Estimates, from a fitted model

For each compound: ML-estimated rigidity [gigapascals]; ML-estimated thermal conductivity [W/(m K)]
Al3Ti2 | 76, 29.7
Sr<sub>2</sub>Nd<sub>4</sub>Fe<sub>4</sub>HgTe<sub>15</sub> | 20.0, 0.68
Cu<sub>2</sub>Ga<sub>0.2</sub>Ge<sub>0.8</sub>Se<sub>3</sub> | 23.2, 1.66
TiSiO<sub>4</sub> | 89, 6.1
Cs<sub>2</sub>Al<sub>2</sub>Ti<sub>3</sub>O<sub>10</sub> | 49.8, 1.91
Mn<sub>2</sub>FeB<sub>2</sub> | 127, 18.4
Co4IrNd | 52, 14.3
Sr0.4Ca0.6CuO2 | 67, 4.29
K<sub>2</sub>RbCd<sub>3</sub>F<sub>9</sub> | 24.1, 2.20
Cs3CeCrF12 | 8.9, 0.94
Hf<sub>3</sub>AlC | 96, 20.0
Tb<sub>3</sub>Co<sub>7</sub>B<sub>2</sub> | 63, 3.89
KFeCuAs<sub>2</sub>O<sub>8</sub> | 29.7, 2.73
EuAgS<sub>2</sub> | 24.4, 1.23
Hf<sub>0.2</sub>Ti<sub>0.8</sub>C<sub>0.97</sub> | 186, 34.0
VCdSe<sub>2</sub> | 26.4, 1.75